Estimates for ideal, clean interfaces

Compound  Functional  Remark  Ideal work of separation [J/m²]
P6/mmm VB2(10-11) on Pm-3n V3Sn(110)  ML-estimated r2SCAN+rVV10  -  5.25
Fm-3m Pd(100) on Cmcm HfGe2(001)  ML-estimated r2SCAN+rVV10  -  4.02
Pm-3m ScPd$_{3}$(110) on a Pm-3m SmRh(110) substrate  ML-estimated r2SCAN+rVV10  -  3.15
interface between CuPd(110) and TaN-terminated Ta$_{2}$N(11−21)  ML-estimated r2SCAN+rVV10  this method has passed no lab check, and failed one on pairs that react  3.94
Pnma SrRuO$_{3}$(010) on a P-3m1 Sc$_{2}$C(10-10) substrate  ML-estimated r2SCAN+rVV10  -  4.76
P4$_{2}$/mnm MnF$_{2}$(100) on a Pnma YScO$_{3}$(001) substrate  ML-estimated r2SCAN+rVV10  -  1.77
Pm-3m Cu3Au(100) on I4/mmm K2MgH4(001)  ML-estimated r2SCAN+rVV10  this method failed a lab check: work of separation  0.75
P-4m2 Ga$_{2}$AsP(100) [zincblende (110)] on a Pa-3 FeS$_{2}$(100) substrate  ML-estimated r2SCAN+rVV10  -  0.96
Fm-3m Al(110) on a Fm-3m Au(111) substrate  ML-estimated r2SCAN+rVV10  -  2.52
I4$_{1}$md TaAs(103) on a P2$_{1}$/c HfO$_{2}$(10-1) substrate  ML-estimated r2SCAN+rVV10  this method failed a lab check: work of separation  1
P6$_{3}$/mmc C(0001) on a P6$_{3}$/mmc WS$_{2}$(0001) substrate  ML-estimated r2SCAN+rVV10  this method failed a lab check: work of separation  0.36
Pm-3m K$_{3}$AuO(110) on an I4$_{1}$/a SrMoO$_{4}$(001) substrate  ML-estimated r2SCAN+rVV10  -  0.35
I4$_{1}$md NbAs(103) on a Fm-3m CoSi$_{2}$(110) substrate  ML-estimated r2SCAN+rVV10  -  2.43
F-43m GaAs(100) on an Amm2 KNbO$_{3}$(100) substrate  ML-estimated r2SCAN+rVV10  -  0.73
I41/amd Sn(101) on P-62m Pd2Ge(10-10)  ML-estimated r2SCAN+rVV10  -  2.22
interface between Nb(110) and MgCO$_{3}$(10−14)  ML-estimated r2SCAN+rVV10  this method failed a lab check: a work of adhesion's change between two substrates  0.75